Estimated by a model fitted to DFT

With estimated DFT (r2SCAN), we obtain for Nb_i diffusion in α-quartz germanium dioxide (doubly positive) a migration barrier of 1.44 eV.
Calculations on Br_i diffusion in zircon-type ZrSiO4 (singly positive) with estimated hybrid DFT (HSE06) yield a migration barrier of 0.28 eV.
Calculations on Mo migration by the interstitial mechanism in ZrO2 (P21/c) (monoclinic, charge +3) with ML-hybrid DFT (HSE06) yield a migration barrier of 2.43 eV.
Calculations on Au migration by the interstitial mechanism in TiO2 (P42/mnm) (rutile, charge -1) with ML-predicted DFT (r2SCAN) yield a migration barrier of 1.14 eV.
With estimated DFT (r2SCAN), we obtain for Au_i diffusion in zincblende boron nitride (singly negative) a migration barrier of 2.41 eV.
Calculations on Br migration by the interstitial mechanism in Y3Al5O12 (Ia-3d) (garnet, charge +1) with ML-DFT (r2SCAN) yield a migration barrier of 1 eV.
Calculations on vacancy-assisted diffusion of substitutional P on O sites in polar orthorhombic hafnium oxide (singly negative) with ML-predicted DFT (r2SCAN) yield a migration barrier of 2.86 eV.
Calculations on Pt_i diffusion in zinc oxide (doubly positive) with ML-DFT (r2SCAN) yield a migration barrier of 1.35 eV.
With estimated DFT (r2SCAN), we obtain for vacancy-assisted diffusion of substitutional Ta on Si sites in 3C-silicon carbide (net charge 0) a migration barrier of 4.38 eV.
Calculations on Sb_i diffusion in bixbyite scandium oxide (singly positive) with ML-predicted hybrid DFT (HSE06) yield a migration barrier of 1.32 eV.
With surrogate hybrid DFT (HSE06), we obtain for Ag_i diffusion in cuprite cuprous oxide (singly positive) a migration barrier of 0.28 eV.
Calculations on W migration by the interstitial mechanism in Ga2O3 (C2/m) (β-phase, charge +2) with ML-estimated DFT (r2SCAN) yield a migration barrier of 1.19 eV.
With estimated DFT (r2SCAN), we obtain for Ni_i diffusion in zincblende zinc sulfide (doubly positive) a migration barrier of 0.75 eV.
With ML-estimated DFT (r2SCAN), we obtain for F_i diffusion in tetragonal strontium titanate (singly negative) a migration barrier of 1.08 eV.
Calculations on Re_i diffusion in aluminum arsenide (net charge 0) with ML-estimated hybrid DFT (HSE06) yield a migration barrier of 1.43 eV.
Calculations on O_i diffusion in gallium antimonide (doubly negative) with ML-DFT (r2SCAN) yield a migration barrier of 1.63 eV.
Calculations on vacancy-assisted diffusion of substitutional Hf on Ag sites in silver with ML-estimated DFT (r2SCAN) yield a migration barrier of 0.75 eV.
With ML-estimated hybrid DFT (HSE06), we obtain for H migration by the interstitial mechanism in MoS2 (P63/mmc) (bulk 2H, charge +1) a migration barrier of 0.58 eV.
With estimated DFT (r2SCAN), we obtain for Ta_i diffusion in θ-alumina (triply positive) a migration barrier of 1.7 eV.
With ML-estimated DFT (r2SCAN), we obtain for Cr migration by the interstitial mechanism in BAs (F-43m) (zinc-blende, charge +2) a migration barrier of 2.15 eV.
With estimated hybrid DFT (HSE06), we obtain for vacancy-assisted diffusion of substitutional Ni on Y sites in bixbyite yttrium oxide (doubly negative) a migration barrier of 2.54 eV.
Calculations on Zr_i diffusion in rutile tin dioxide (doubly positive) with ML-estimated hybrid DFT (HSE06) yield a migration barrier of 1.54 eV.
Calculations on Cl_i diffusion in magnesium oxide (singly positive) with estimated DFT (r2SCAN) yield a migration barrier of 1.6 eV.
Calculations on vacancy-assisted diffusion of substitutional Nb on In sites in bixbyite indium oxide (triply negative) with estimated hybrid DFT (HSE06) yield a migration barrier of 2.8 eV.